Predictions of a model fitted to DFT for known or invented materials.

When the Si1−xGex (x = 0.15625)/Si1−xGex (x = 0.03125) heterojunction, pseudomorphic on Si0.1875Ge0.8125(001) is calculated with ML-HSE06 + spin-orbit coupling (remark: this method failed a lab check), the valence-band offset (Si0.84375Ge0.15625 minus Si0.96875Ge0.03125) is 0.06 eV.
We ran ML-HSE06 + spin-orbit coupling on the In0.4375Al0.1875Ga0.375P/InxAl1−xP (x = 0.3125) heterojunction, pseudomorphic on GaAs(001) (remark: this method failed a lab check) and found that its valence-band offset (In0.4375Al0.1875Ga0.375P minus In0.3125Al0.6875P) is 0.22 eV.
When the Si1−xGex (x = 0.59375)/Si1−xGex (x = 0.03125) heterojunction, pseudomorphic on Si0.25Ge0.75(110) is calculated with ML-HSE06 + spin-orbit coupling (remark: this method failed a lab check), the valence-band offset (Si0.40625Ge0.59375 minus Si0.96875Ge0.03125) is 0.30 eV.
When the AlxGa1−xN (x = 0.1875)/InxAl1−xN (x = 0.0625) heterojunction, pseudomorphic on Al0.3125Ga0.6875N(0001) is calculated with ML-HSE06 + spin-orbit coupling (remark: this method failed a lab check), the valence-band offset (Al0.1875Ga0.8125N minus In0.0625Al0.9375N) is 0.46 eV.
We ran ML-HSE06 + spin-orbit coupling on the InxGa1−xAs (x = 0.5625)/HgxCd1−xS (x = 0.0625) heterojunction, pseudomorphic on InP(001) (remark: this method failed a lab check) and found that its valence-band offset (In0.5625Ga0.4375As minus Hg0.0625Cd0.9375S) is 1.28 eV.
We ran ML-HSE06 + spin-orbit coupling on In0.5625Ga0.4375P/In0.3125Al0.375Ga0.3125P on In0.8125Al0.1875P(001) (remark: this method failed a lab check) and found that its valence-band offset (In0.5625Ga0.4375P minus In0.3125Al0.375Ga0.3125P) is 0.08 eV.
We ran ML-HSE06 + spin-orbit coupling on the Si1−xGex (x = 0.125)/Si heterojunction, pseudomorphic on Ge(001) (remark: this method failed a lab check) and found that its valence-band offset (Si0.875Ge0.125 minus Si) is 0.06 eV.
When the AlxGa1−xAs (x = 0.375)/Si1−xGex (x = 0.4375) heterojunction, pseudomorphic on Ge(110) is calculated with ML-HSE06 + spin-orbit coupling (remark: this method failed a lab check), the valence-band offset (Al0.375Ga0.625As minus Si0.5625Ge0.4375) is -0.42 eV.
When the InxGa1−xAs (x = 0.375)/In0.4375Al0.5625P0.625Sb0.375 heterojunction, pseudomorphic on InP(001) is calculated with ML-HSE06 + spin-orbit coupling (remark: this method failed a lab check), the valence-band offset (In0.375Ga0.625As minus In0.4375Al0.5625P0.625Sb0.375) is 0.05 eV.
We ran ML-HSE06 + spin-orbit coupling on the In0.5Al0.4375Ga0.0625P/Al0.75Ga0.25As0.25Sb0.75 heterojunction, pseudomorphic on AlAs0.25Sb0.75(001) (remark: this method failed a lab check) and found that its valence-band offset (In0.5Al0.4375Ga0.0625P minus Al0.75Ga0.25As0.25Sb0.75) is -0.57 eV.
When the InxGa1−xAs (x = 0.6875)/In0.1875Al0.6875Ga0.125As heterojunction, pseudomorphic on GaSb(001) is calculated with ML-HSE06 + spin-orbit coupling (remark: this method failed a lab check), the valence-band offset (In0.6875Ga0.3125As minus In0.1875Al0.6875Ga0.125As) is 0.17 eV.
When the AlxGa1−xP (x = 0.375)/AlxGa1−xAs (x = 0.6875) heterojunction, pseudomorphic on GaAs(110) is calculated with ML-HSE06 + spin-orbit coupling (remark: this method failed a lab check), the valence-band offset (Al0.375Ga0.625P minus Al0.6875Ga0.3125As) is -0.16 eV.
When the In0.5625Ga0.4375As0.8125Sb0.1875/In0.5Al0.5As0.9375Sb0.0625 heterojunction, pseudomorphic on InP(110) is calculated with ML-HSE06 + spin-orbit coupling (remark: this method failed a lab check), the valence-band offset (In0.5625Ga0.4375As0.8125Sb0.1875 minus In0.5Al0.5As0.9375Sb0.0625) is 0.45 eV.
When the InxGa1−xP (x = 0.0625)/Hg0.4375Cd0.0625Mg0.5S0.4375Te0.5625 heterojunction, pseudomorphic on In0.875Al0.125As(110) is calculated with ML-HSE06 + spin-orbit coupling (remark: this method failed a lab check), the valence-band offset (In0.0625Ga0.9375P minus Hg0.4375Cd0.0625Mg0.5S0.4375Te0.5625) is 0.36 eV.
We ran ML-HSE06 + spin-orbit coupling on the GaN/InN heterojunction, pseudomorphic on GaN(0001) (remark: this method failed a lab check) and found that its valence-band offset (GaN minus InN) is -0.82 eV.
When InAs0.125P0.875/In0.5Al0.5As on MgS(001) is calculated with ML-HSE06 + spin-orbit coupling (remark: this method failed a lab check), the valence-band offset (InAs0.125P0.875 minus In0.5Al0.5As) is -0.09 eV.
We ran ML-HSE06 + spin-orbit coupling on the AlP/GaAs1−xPx (x = 0.4375) heterojunction, pseudomorphic on GaAs(001) (remark: this method failed a lab check) and found that its valence-band offset (AlP minus GaAs0.5625P0.4375) is -0.79 eV.
When the In0.8125Al0.125Ga0.0625As/Ge heterojunction, pseudomorphic on GaSb(001) is calculated with ML-HSE06 + spin-orbit coupling (remark: this method failed a lab check), the valence-band offset (In0.8125Al0.125Ga0.0625As minus Ge) is -0.73 eV.
When In0.1875Al0.8125N/In0.1875Al0.125Ga0.6875N on GaN(0001) is calculated with ML-HSE06 + spin-orbit coupling (remark: this method failed a lab check), the valence-band offset (In0.1875Al0.8125N minus In0.1875Al0.125Ga0.6875N) is -0.42 eV.
When the InxGa1−xAs (x = 0.875)/In0.5625Al0.4375As0.3125Sb0.6875 heterojunction, pseudomorphic on InP(001) is calculated with ML-HSE06 + spin-orbit coupling (remark: this method failed a lab check), the valence-band offset (In0.875Ga0.125As minus In0.5625Al0.4375As0.3125Sb0.6875) is -0.51 eV.
We ran ML-HSE06 + spin-orbit coupling on the Hg0.125Zn0.5Cd0.375S/AlAs1−xPx (x = 0.0625) heterojunction, pseudomorphic on Al0.5625Ga0.4375As(110) (remark: this method failed a lab check) and found that its valence-band offset (Hg0.125Zn0.5Cd0.375S minus AlAs0.9375P0.0625) is -0.93 eV.
We ran ML-HSE06 + spin-orbit coupling on the InxGa1−xAs (x = 0.5625)/InP heterojunction, pseudomorphic on In0.9375Al0.0625P(001) (remark: this method failed a lab check) and found that its valence-band offset (In0.5625Ga0.4375As minus InP) is 0.46 eV.
When the In0.1875Al0.5625Ga0.25As0.9375Sb0.0625/AlAs1−xSbx (x = 0.375) heterojunction, pseudomorphic on MgS0.9375Te0.0625(110) is calculated with ML-HSE06 + spin-orbit coupling (remark: this method failed a lab check), the valence-band offset (In0.1875Al0.5625Ga0.25As0.9375Sb0.0625 minus AlAs0.625Sb0.375) is -0.23 eV.
We ran ML-HSE06 + spin-orbit coupling on the GaAs/In0.25Ga0.75As0.25P0.75 heterojunction, pseudomorphic on Si0.78125Ge0.21875(110) (remark: this method failed a lab check) and found that its valence-band offset (GaAs minus In0.25Ga0.75As0.25P0.75) is 0.37 eV.